monoclinic Cu2SiSe3 (010) on trigonal MgO2H2 (0001), lattice match 2 was studied in ML-r2SCAN+rVV10 with HSE06 band edges, where its valence offset (film less substrate) equals 0.25 eV.

Within ML-HSE06 on a learned potential's paths, migration of the Si vacancy in Si2B10CN (space group P321) (path: the easiest) is found to have a migration barrier of 1.58 eV.

Within ML-r2SCAN meta-GGA, ZrMnAl4Fe3O3 (space group I4/mmm) is found to have a plasma frequency of 2.44 eV.

Np2Sc3Se4O14F3 (space group Cmme) was studied in ML-HSE06 hybrid DFT, where its electronic permittivity equals 3.47.

Re3Pt deposited on a-Al2O3 was studied in ML-r2SCAN meta-GGA (remark: a learned potential made the glass), where its unrelaxed work of separation equals 1.75 J/m².

Within ML-r2SCAN+rVV10, LaBiZnO4 (space group C2/c) is found to have a mean electron mass of 0.87 m_e.

CrB in contact with Si (110) was studied in ML-r2SCAN with HSE06 band edges (remark: this method failed a lab check), where its electron barrier equals 0.49 eV.

The (001) surface of Sc3Rh4Al (space group I4/mmm) was studied in ML-r2SCAN meta-GGA, where its work function equals 3.56 eV.

Within ML-r2SCAN meta-GGA, La9Zn2Sn7Au3 (space group R3m) is found to have a shear modulus of 33.1 GPa.

the PbZrxTi1−xO3 (x = 0.25)/KxNa1−xNbO3 (x = 0.5) interface, strained to LaInO3 (001) was studied in an ML model of a dielectric-dependent hybrid+SOC (remark: this method failed a lab check), where its hole barrier from the first layer into the second equals 0.59 eV.

Within ML-r2SCAN meta-GGA, Ti6Nb3Mo14Rh15W (space group Cm) is found to have an estimated band gap of 0.00 eV.

Within ML-r2SCAN meta-GGA, TaNbAl4Si6Ir8 (space group P-4m2) is found to have an estimated band gap of 0.00 eV.